According to ML-r2SCAN, Al3 Sr2 Zn1 (Cm, No. 8) has a spectral reflectance R(λ) at 550 nm of 58 %.

At the ML-r2SCAN level, Sr2Ir5Ni4 (Fmmm) shows a spectral reflectance R(λ) at 550 nm of 63 %.

According to ML-r2SCAN, Pd2 Ru1 Se4 (Fd-3m, No. 227) has a spectral reflectance R(λ) at 550 nm of 54 %.

At the ML-r2SCAN level, In3 Mg2 Sn4 (C2/m, No. 12) shows a spectral reflectance R(λ) at 550 nm of 81 %.

At the ML-r2SCAN level, MoFe4Sb4 (I4/m) shows a spectral reflectance R(λ) at 550 nm of 51 %.

According to ML-r2SCAN, B4 Ru1 Ta2 Ti3 (Amm2, No. 38) has a spectral reflectance R(λ) at 550 nm of 53 %.

According to ML-r2SCAN, C3 Si3 Ta2 V4 (C2/c, No. 15) has a spectral reflectance R(λ) at 550 nm of 47 %.

According to ML-r2SCAN, Ga2 Ir4 Sc1 Zn1 (P4/mmm, No. 123) has a spectral reflectance R(λ) at 550 nm of 48 %.